YP (space group P63/mmc); ML-r2SCAN (remark: probably metallic, and in good metals electrons carry most of the heat); κ_min 0.85 W m⁻¹ K⁻¹